Surrogate-model predictions

Formula & Method & Remark & Separation work [J/m2] \\
\hline
Hf3AlN (010) [Cmcm] on top of Ti2O (10-10) [P-3m1] & estimated r2SCAN+rVV10 & - & 4.05 \\
BiCuS2 (001) [Pnma] on top of Ba2CaWO6 (110) [I4/m] & estimated r2SCAN+rVV10 & - & 0.92 \\
Ni3Sn4 (001) [C2/m] on top of C (110) [Fd-3m] & estimated r2SCAN+rVV10 & this method failed a lab check: work of separation & 2.77 \\
Ti3B4 (001) [Immm] on top of AgAuF4 (110) [I4/mcm] & estimated r2SCAN+rVV10 & this method failed a lab check: work of separation & 5.33 \\
Pm-3m FeNi3(110) on I4/mmm BaO2(001) & estimated r2SCAN+rVV10 & this method failed a lab check: work of separation & 3.22 \\
Pm-3m Ni3Si(110) on P-4m2 AlInAs2(100) [zincblende (110)] & estimated r2SCAN+rVV10 & this method failed a lab check: work of separation & 3.13 \\
Pm-3m TmIn3(100) on P63/mmc Nb2AlC(10-10) & estimated r2SCAN+rVV10 & - & 2.09 \\
I41/amd ScVO4(101) on P-3m1 MgBr2(0001) & estimated r2SCAN+rVV10 & - & 0.29 \\
Co2Si (101) [Pnma] on top of KPrS2 (0001) [R-3m] & estimated r2SCAN+rVV10 & this method failed a lab check: work of separation & 0.58 \\
TaO2 (110) [P42/mnm] on top of HfMo2 (110) [Fd-3m] & estimated r2SCAN+rVV10 & - & 3.18 \\
InF3 (0001) [R-3c] on top of AlAsO4 (0001) [P3121] & estimated r2SCAN+rVV10 & - & 1.29 \\
Cu2ZnGeS4 (110) [I-42m] on top of KBr (110) [Fm-3m] & estimated r2SCAN+rVV10 & - & 0.37 \\